Crystal	Space group	Theory	Remark	Result
amorphous hafnium aluminum zirconium oxynitride (Hf0.62Al0.29Zr0.09O1.304N0.368)	-	ML-r2SCAN	a learned potential made the glass	static relative permittivity εr 19
amorphous Hf0.9Y0.1O1.95 on top of InAlAs2	-	ML-r2SCAN with hybrid band edges	a learned potential made the glass; this method failed a lab check	electron barrier height 1.9 eV
BaZrBe2AlAs2	I4/mmm	ML-r2SCAN	-	bulk modulus 66 GPa
CaSc6Bi2MgSe6	Fm-3m	ML-r2SCAN+rVV10	-	predicted VBM–CBM gap 0.0 eV
Ca4Bi2O(001) (I4/mmm)/Se(10-10) (P3121) stack	-	ML-r2SCAN+rVV10 with HSE06 band edges	-	VBO (film relative to the substrate) 1.3 eV
ordered Sc5Ni3Sn0.5Ge0.5H3	Pmc21	ML-r2SCAN	-	intraband plasma frequency 2.1 eV
GaAs0.625Sb0.375/In0.375Ga0.625As0.375P0.625 on Zn0.5Mg0.5Se(110)	-	ML-HSE06 + SOC	this method failed a lab check	CBO (second layer relative to the first layer) -0.2 eV
C20H20O4PtN14	P-1	ML-HSE06	-	predicted VBM–CBM gap 3.3 eV